Every entry in this file is a machine-learned estimate of what the listed functional would return, not a calculated or measured result. Some random noise has been added.

[ML-estimated HSE] The binding energy (positive if they attract) (between neutral defects) for V_W–Pd_i in 2H-tungsten disulfide (P63/mmc, No. 194) is 3.2 eV.
The ML-estimated HSE data give the binding energy for neutral defects (positive means attraction) for a substitutional Hf impurity at the Si site next to interstitial S (Hf_Si–S_i) in zinc-blende Si0.5Ge0.5 (ordered mixed crystal) as 1.21 eV.
The incremental interstitial binding energy obtained with ML-estimated HSE for diamond-cubic germanium (Fd-3m) containing the Ta_i defect attached to a vacancy with one P on neighbouring lattice sites (remark: all defects neutral) is about 3.26 eV.
Going by ML-estimated HSE, the pair binding energy for neutral pair from neutral constituents (isolated defects minus complex) for the bismuth-carbon pair (BiO–CO) in cuprite (cuprous oxide) should be 0.28 eV.
For ScIr (relaxed from COD 1537629) on Si(110) with the P_Si substitutional defect at the interface (remark: an idealized interface), ML-estimated r²SCAN gives the minimum segregation energy (interface minus semiconductor interior, at the most favourable site) as -0.9 eV.
With exchange and correlation described by ML-estimated r2SCAN+rVV10, the relaxed separation work for a film of Cr(110) on MnP-structured NiGe(210) with 7.0 atoms of N per square nanometre at the interface (remark: this method has passed no lab check, and failed one on pairs that react) is 1.8 J m⁻².
We report the ML-estimated r²SCAN relaxed film-substrate work of separation for a layer of Rh(111) on a substrate of rhombohedral perovskite-structured LaAlO3(10-10) with Cl at a coverage of 0.46 ML sandwiched between them (remark: not checked against measurements) as 0.2 J m⁻².
Evaluating the complex binding energy (energy cost of separating the pair) for neutral pair from neutral constituents for interstitial Hf next to interstitial Ni in 2H-WSe2 (P63/mmc) with ML-estimated HSE gives 0.6 eV.
System: the complex formed by Li substituting for Ti and a Ru interstitial (Li_{Ti}–Ru_{i}) in antiferrodistortive SrTiO3; functional: ML-estimated HSE; binding energy (positive if they attract) (between neutral defects): 5.3 eV.
The ML-estimated r²SCAN relaxed work of separation (impurity left on the energetically preferred surface) for Ag(111) bonded to Ti-terminated Mn5Si3-structured Ti5Si3(0001) with 6.3e14 Mg atoms per square centimetre in between (remark: not checked against measurements) is about 2.2 J m⁻².
For a dopant-vacancy complex of composition Te2SiV in α-germanium, the ML-estimated HSE total binding energy (neutral cluster relative to all its separate neutral parts, positive if bound) is about 4.73 eV.
For the relaxed film-substrate work of separation of Na(110) on ZrO2(101) (tetragonal zirconia type) with Cl at 0.67 monolayer coverage trapped beneath the film (remark: this method failed a lab check: a work of adhesion's change between two substrates), ML-estimated r2SCAN+rVV10 yields 0.52 J m⁻².
When Zn on Si's site next to interstitial Mn in Si2N2O (Cmc21) is treated with ML-estimated HSE, the binding energy (neutral pair from neutral constituents, positive means attraction) is about 5.88 eV.
Within the ML-estimated HSE approximation, the E_b (> 0 is attractive) for neutral defects for interstitial Cl next to interstitial Mn in diamond cubic Si (Fd-3m) takes the value 0.53 eV.
Within the ML-estimated r²SCAN approximation, the relaxed work of separation (impurity left on the energetically preferred surface) for the Pt(001)/HfO2(101) (tetragonal zirconia type) junction incorporating 4.5 atoms of B per square nanometre (remark: not checked against measurements) takes the value about 1.0 J m⁻².
The ML-estimated HSE value of the complex binding energy for neutral pair from neutral constituents (energy released on pairing) for a palladium–niobium defect pair (Pd_i–Nb_In) in ZB InP is 1.44 eV.
The ML-estimated r²SCAN result for the segregation energy (energy change on moving the dopant from inside the semiconductor to its most stable interface site) of interstitial Na at the interface that Ge(111) forms with YPd3 (relaxed from COD 1522384) (remark: an idealized interface) is about -1.39 eV.
According to ML-estimated r2SCAN+rVV10, the relaxed separation work for a layer of Pt(111) on a substrate of rock salt-structured VN(001) with O at a coverage of 0.29 ML sandwiched between them (remark: this method has passed no lab check, and failed one on pairs that react) equals 0.76 J m⁻².
